Task: estimate the ML-r2SCAN, of the electrons alone, at long wavelengths result for O8PbZr3 [I-42m].
Answer: n_max − n_min 0.15

Task: estimate the ML-DFT (r2SCAN) result for Mn9Fe2TcBi6Sb4 [Pm].
Answer: D(EF) 0.41 per eV per atom

Q: What does ML-DFT (r2SCAN) give for Mo3Ni2Y3 [Cmcm]?
A: The ε2 at 1 eV excluding the intraband (Drude) term is 41.

Q: What does ML-DFT (r2SCAN) give for Ca2In4La3Ni [P-4m2]?
A: The lowest plasma frequency ωp is 1.7 eV.

Q: What does ML-DFT (r2SCAN) give for AsCsO2 [Pbcm]?
A: The Poisson's ratio is 0.29.

Q: What does ML-DFT (r2SCAN) give for Hf3Zr2Ni2 [Cmmm]?
A: The average phonon frequency is 129 cm-1.

Q: What does ML-r2SCAN+rVV10 give for CuDyS2 [R3m]?
A: The hole density-of-states effective mass is 1.3 m_e.

Task: estimate the ML-r2SCAN+U result for Cu4O8Sc [P2/m].
Answer: hole effective mass along the c axis 4 m_e

Task: estimate the ML-HSE06+D3 result for AgAsIn2Te2 [I-4m2].
Answer: ρ_calc 6.1 g/cm3

Q: What does ML-DFT (r2SCAN) give for melilite CoO7Si2Sr2?
A: The longitudinal e_max is 0.0 C/m2.

Q: What does ML-r2SCAN+U give for SbNi2FeO6 [R3]?
A: The vibrational Helmholtz energy A_vib at 50 K is 69 meV/atom.

Task: estimate the ML-DFT (r2SCAN) result for Hf3Zn6In3Sn6Ir [Amm2].
Answer: ρλ along the most favorable axis 18 ×10⁻¹⁶ Ω m²

Q: What does ML-DFT (r2SCAN) give for Au2Ba3In [Cmmm]?
A: The lowest plasmon energy is 9 eV.

Q: What does ML-DFT (r2SCAN) give for Nb7Co [R-3m]?
A: The CIE 1976 lightness is 84.

Q: What does ML-DFT (r2SCAN) give for In3La2Pd [Pmm2]?
A: The average imaginary part of the interband relative permittivity (800–2500 nm) is 29.

Task: estimate the ML-DFT (r2SCAN) result for MgOSZn [P3m1].
Answer: largest squared electromechanical coupling factor for thickness-shear vibration 13 %